Ca13V2P2O23 [C2] by ML-DFT-r2SCAN → bulk elastic modulus 93 GPa
Ba$_2$Be$_3$Fe$_6$Si$_7$Ta$_3$ [No. 12] by ML-DFT-r2SCAN → bulk elastic modulus 85 GPa
tetragonal Sr$_3$SiO$_5$ (101)/cubic SrS (100) by ML-r²SCAN+rVV10 (remark: this method failed a lab check) → work of interfacial separation 0.84 J/m²
C$_{53}$Ru [No. 216] by ML-DFT-HSE06 → predicted band gap E$_g$ 3.47 eV
C$_3$Hf$_6$PtSb$_2$ [No. 194], (10$\bar{1}$4) facet by ML-DFT-r2SCAN → vacuum work function 3.77 eV
In$_7$LaO$_{12}$ [No. 15], V$_{La}$[0] defect, La-rich by ML-DFT-r2SCAN → defect formation energy 14.03 eV
InGaP (87.5% In)/In$_{0.125}$Al$_{0.0625}$Ga$_{0.8125}$As$_{0.4375}$P$_{0.5625}$ heterojunction, (110) orientation, at the in-plane lattice constant of Ge by ML-HSE06 + spin-orbit coupling (remark: this method failed a lab check) → conduction band offset of In$_{0.125}$Al$_{0.0625}$Ga$_{0.8125}$As$_{0.4375}$P$_{0.5625}$ with respect to In$_{0.875}$Ga$_{0.125}$P 0.24 eV
Ca3VIn3AsO12 [C2] by ML-r²SCAN+U → bulk elastic modulus 127 GPa
Na$_2$PdS$_2$ [No. 44] by ML-r²SCAN+rVV10 → hole eff. mass 1.63 m_e
Na$_3$O$_4$Zn$_2$ [No. 63] by ML-DFT-r2SCAN → predicted band gap E$_g$ 0.00 eV
Co (0001)/Ta-ended ε-Fe2N-structured Ta$_2$N (10$\bar{1}$1) stack by ML-r²SCAN+rVV10 (remark: this method failed a lab check) → work of separation (WoS) 4.69 J/m²
largely disordered LaTc on amorphous HfO2 with 7 O/nm² between them by ML-DFT-r2SCAN (remark: a learned potential made the glass; this method failed a lab check) → metal gate effective work function 3.34 eV
Ba$_6$InLa$_2$MgSr [No. 147] by ML-DFT-r2SCAN → predicted band gap E$_g$ 0.00 eV
1L GaS in contact with Sc (10$\bar{1}$0) by ML-r²SCAN+rVV10 → ideal work of separation (unrelaxed) 6.75 J/m²
tetragonal SnO$_2$ (101)/tetragonal KN$_3$ (101) heterostructure by ML-r²SCAN+rVV10 with HSE06 band edges → valence band offset of SnO$_2$ with respect to KN$_3$ -0.84 eV
aluminum, dilute limit of Mn doping by ML-DFT-r2SCAN → solution energy relative to the elemental solute -0.61 eV